Estimates for ideal, clean interfaces

formula, functional, remark, work of separation per unit area [J/m^2]
Pd3B (110) on KBr (110), estimated r2SCAN+rVV10, this method failed a lab check: work of separation, 0.61
CuAl2 (101) on α-W (111), estimated r2SCAN+rVV10, -, 4.29
Cu3Au (100) on Mg (0001), estimated r2SCAN+rVV10, -, 2.55
YB4 (100) on hexagonal NbN (10-12), estimated r2SCAN+rVV10, -, 2.75
Pm-3m SmRh(111) on P63/mcm Y5Ge3(0001), estimated r2SCAN+rVV10, -, 3.1
P63/mmc Co(10-10) on R-3m NaN3(11-20), estimated r2SCAN+rVV10, this method failed a lab check: work of separation, 0.85
NbSb2 (10-1) on SnO (001), estimated r2SCAN+rVV10, this method failed a lab check: work of separation, 0.6
Co2AlSi2 (11-20) on SrO (100), estimated r2SCAN+rVV10, this method failed a lab check: work of separation, 0.98
CrSb (10-10) on Li2Te (110), estimated r2SCAN+rVV10, this method failed a lab check: work of separation, 0.4
CuRhO2 (10-14) on MgF2 (110), estimated r2SCAN+rVV10, -, 1.25
monoclinic MoO2 (10-1) on DyH2 (111), estimated r2SCAN+rVV10, -, 2.89
Pd20Te7 (01-12) on TiAl3 (001), estimated r2SCAN+rVV10, -, 3.33